Machine-learning estimates, not calculations

{"compound": "wurtzite GaN", "space_group": "P63mc", "system": "Ge on Ga's site next to Ta on Ga's site", "method": "ML-HSE06", "complex binding energy for total charge +1 [eV]": 0.08}
{"compound": "InGaZnO4", "space_group": "P2/m", "system": "Hf in place of one Ga atom next to Sc at a Zn site, an ordered alloy", "method": "ML-predicted HSE06", "fixed-charge binding energy for Hf_Ga(+1) + Sc_Zn(+1) → Hf_Ga–Sc_Zn(+2) [eV]": -0.15}
{"compound": "zinc-blende GaSb", "system": "Ga on Sb's site next to interstitial F", "method": "surrogate HSE06", "binding energy (positive if they attract) (Ga_Sb(-1) + F_i(+1) → Ga_Sb–F_i(0)) [eV]": 0.91}
{"compound": "2H-MoS2", "space_group": "P63/mmc", "system": "Si on S's site next to Zr on Mo's site", "method": "surrogate HSE06", "binding energy (positive if they attract) (Fermi level at the valence band's top) [eV]": 0.93}
{"compound": "MgO", "space_group": "Fm-3m", "system": "Cr_i interstitial beside Na substituting for Mg", "method": "surrogate HSE06", "binding energy (Fermi level at the valence band's top) [eV]": 1.28}
{"compound": "diamond cubic Si", "space_group": "Fd-3m", "system": "B substituting for Si immediately neighbouring S on the Si sublattice", "method": "ML-predicted HSE06", "binding energy for all-neutral constituents [eV]": 1.4}
{"compound": "wurtzite AlN", "space_group": "P63mc", "system": "Si occupying one Al site directly beside Sn on the Al sublattice", "method": "surrogate HSE06", "neutral complex dissociation energy [eV]": 2.07}
{"compound": "α-Al2O3", "system": "Sn on Al's site next to Zn on Al's site", "method": "surrogate HSE06", "binding energy, neutral complex from neutral partners [eV]": 5.56}
{"compound": "diamond", "system": "Se on C's site next to interstitial C", "method": "estimated HSE06", "binding energy (positive if they attract) (Se_C(0) + C_i(0) → Se_C–C_i(0)) [eV]": 5.14}
{"compound": "monoclinic HfO2", "space_group": "P21/c", "system": "substitutional As on the O sublattice paired with Mg in place of one Hf atom", "method": "ML-predicted HSE06", "binding energy (positive if they attract) (Fermi level at the conduction band's bottom) [eV]": -0.19}
{"compound": "anatase TiO2", "space_group": "I41/amd", "system": "Be_Ti-Zn_Ti complex", "method": "surrogate HSE06", "binding energy of the complex formed via Be_Ti(-2) + Zn_Ti(-2) → Be_Ti–Zn_Ti(-4) [eV]": -0.2}
{"compound": "cubic In2O3", "system": "complex of Lu occupying one In site and Mo at a site normally held by In at nearest-neighbour separation", "method": "ML-predicted HSE06", "binding energy of the complex formed via Lu_In(0) + Mo_In(+1) → Lu_In–Mo_In(+1) [eV]": 0.05}
{"compound": "monoclinic ZrO2", "space_group": "P21/c", "system": "Ca occupying one Zr site immediately neighbouring substitutional Sb on the Zr site", "method": "ML-predicted HSE06", "binding energy for all-neutral constituents [eV]": 2.71}
{"compound": "zinc-blende ZnS", "space_group": "F-43m", "system": "vacancy of S next to interstitial F", "method": "ML-HSE06", "binding energy with the Fermi level at the conduction band's bottom [eV]": 0.52}
{"compound": "alpha-quartz SiO2", "system": "nearest-neighbor pair of a C interstitial and an Al atom occupying a Si site", "method": "surrogate HSE06", "binding energy with pair and constituents neutral [eV]": 3.78}
{"compound": "bixbyite Sc2O3", "system": "complex of a Si_Sc substitution and W in place of one Sc atom", "method": "ML-predicted HSE06", "pair binding energy at total charge -3 [eV]": 0.38}
{"compound": "zinc-blende GaAs", "system": "F substituting for As with substitutional Si on the As site as its nearest neighbour", "method": "ML-HSE06", "binding energy with pair and constituents neutral [eV]": 1.15}
{"compound": "CuAu-I ordered InGaAs2", "space_group": "P-4m2", "system": "substitutional Zr on the In sublattice next to Zr on the In site, an ordered alloy", "method": "estimated HSE06", "equilibrium binding energy at the valence band's top [eV]": -0.25}
{"compound": "β-Si3N4", "system": "Li_i interstitial beside interstitial H", "method": "ML-estimated HSE06", "binding energy (positive if they attract) (between neutral defects) [eV]": 3.85}
{"compound": "bulk 2H-WSe2", "system": "cobalt interstitial beside a vacant tungsten site", "method": "estimated HSE06", "pair binding energy at total charge 0 [eV]": 1}
{"compound": "4H-SiC", "space_group": "P63mc", "system": "Be_C-Co_i complex", "method": "estimated HSE06", "binding energy associated with Be_C(0) + Co_i(+2) → Be_C–Co_i(+2) [eV]": 2.07}
{"compound": "ZnTe", "space_group": "F-43m", "system": "nearest-neighbor pair of lithium replacing a zinc atom and substitutional arsenic on the tellurium sublattice", "method": "ML-predicted HSE06", "complex binding energy, As_Te(+1) + Li_Zn(-1) → As_Te–Li_Zn(0) [eV]": 0.7}
{"compound": "bixbyite Y2O3", "system": "nearest-neighbor pair of a H interstitial and substitutional Zn on the Y sublattice", "method": "surrogate HSE06", "association energy for Zn_Y(-1) + H_i(+1) → Zn_Y–H_i(0) [eV]": 0.91}
{"compound": "β-Ga2O3", "system": "Mo_Ga-Mo_Ga complex", "method": "ML-HSE06", "binding energy (attraction positive) for Mo_Ga(0) + Mo_Ga(0) → Mo_Ga–Mo_Ga(0) [eV]": 0.19}
{"compound": "HfZrO4", "space_group": "Pc", "system": "one Cu atom in an interstitial position as a nearest neighbour of an extra H atom between lattice sites, an ordered alloy", "method": "surrogate HSE06", "fixed-charge binding energy for Cu_i(+1) + H_i(+1) → Cu_i–H_i(+2) [eV]": 0.01}
{"compound": "zinc-blende InP", "space_group": "F-43m", "system": "first-neighbour pair formed by the Si_In substitutional defect and substitutional Ga on the In site", "method": "ML-estimated HSE06", "binding energy (positive if they attract) (Ga_In(0) + Si_In(+1) → Ga_In–Si_In(+1)) [eV]": -0.04}
{"compound": "wurtzite ZnO", "system": "Na on Zn's site next to interstitial K", "method": "ML-estimated HSE06", "binding energy evaluated at the valence band's top [eV]": 0.69}
{"compound": "fluorite CaF2", "system": "C on F's site next to S on F's site", "method": "ML-estimated HSE06", "binding energy (positive if they attract) (C_F(+5) + S_F(+1) → C_F–S_F(+6)) [eV]": 0.65}
{"compound": "cubic BN", "system": "Ca_B-O_N complex", "method": "surrogate HSE06", "energy released by the reaction Ca_B(-1) + O_N(+1) → Ca_B–O_N(0) [eV]": 2.44}
{"compound": "cuprite (Cu2O)", "system": "As_O-W_Cu complex", "method": "estimated HSE06", "binding energy of the neutral pair [eV]": 1.92}
{"compound": "rutile GeO2", "system": "single Al atom replacing Ge and a single C interstitial on neighbouring sites", "method": "ML-predicted HSE06", "association energy for Al_Ge(-1) + C_i(+4) → Al_Ge–C_i(+3) [eV]": 2.28}
{"compound": "rhombohedral perovskite LaAlO3", "system": "Sr on Al's site next to interstitial Cu", "method": "surrogate HSE06", "equilibrium binding energy at mid-gap [eV]": 0.45}